Values estimated by a neural network (not calculations).

- Al0.5Nb0.43Ta0.07Ox glass: ML-r2SCAN (remark: a learned potential made the glass) static dielectric constant 14.3
- amorphous LaAlOxNy (La:Al = 69:31, O:N = 65:35): ML-r2SCAN (remark: a learned potential made the glass) static dielectric constant 24.2
- amorphous Ta0.38Ba0.31Ti0.16Ge0.15O1.88: ML-r2SCAN (remark: a learned potential made the glass) static dielectric constant 15.1
- amorphous In0.63N0.37 (mass density 2.540 g cm⁻³): ML-r2SCAN (remark: a learned potential made the glass) static dielectric constant 21.0
- amorphous Hf0.92Lu0.08O1.96: ML-r2SCAN (remark: a learned potential made the glass) static dielectric constant 18.8
- amorphous In0.61Al0.26B0.1P0.03O1.53: ML-r2SCAN (remark: a learned potential made the glass) static dielectric constant 12.7
- amorphous Al0.68Ti0.32O1.66: ML-r2SCAN (remark: a learned potential made the glass) static dielectric constant 13.7
- Ge0.51Lu0.49Ox glass: ML-r2SCAN (remark: a learned potential made the glass) static dielectric constant 11.6